| formula | symmetry | system | method | remark | ionization energy [eV] |
|---|---|---|---|---|---|
| Ga2Se3 | Cc | (010) surface, from the bulk band edges | ML-r2SCAN+rVV10 | - | 5.67 |
| cubic MoZnSr₂O₆ (110) surface | Fm-3m, #225 | from the bulk band edges | ML-HSE06 hybrid DFT | - | 7.16 |
| monoclinic CuAgF₅ (010) surface | C2/m, #12 | from the bulk band edges | ML-r2SCAN+U | - | 8.79 |
| cubic Cd₃MgO₄ (100) surface | P-43m, #215 | from the bulk band edges | ML-HSE06 hybrid DFT | - | 6.08 |
| K2O | I41/amd | (101) surface, from the bulk band edges | ML-HSE06 hybrid DFT | - | 2.28 |
| tetragonal Cd₂SeO (101) surface | I-42d, #122 | from the bulk band edges | ML-r2SCAN+rVV10 | - | 5.91 |
| monoclinic La₃ONS₂ (110) surface | C2/m, #12 | from the bulk band edges | ML-r2SCAN meta-GGA | - | 4.60 |
| SmBS3 | Pna21 | (110) surface, from the bulk band edges | ML-HSE06 hybrid DFT | 4f levels left out | 6.93 |
| orthorhombic RhAsTe (010) surface | Pca2₁, #29 | from the bulk band edges | ML-r2SCAN meta-GGA | - | 5.27 |
| orthorhombic AgYMgSe₂S (130) surface | Cmcm, #63 | from the bulk band edges | ML-HSE06 hybrid DFT | - | 5.39 |
| orthorhombic TiTl₂S₄ (211) surface | Pbca, #61 | from the bulk band edges | ML-r2SCAN meta-GGA | - | 5.60 |
| K2LiScP2 | Ibam | (031) surface, from the bulk band edges | ML-HSE06 hybrid DFT | - | 3.35 |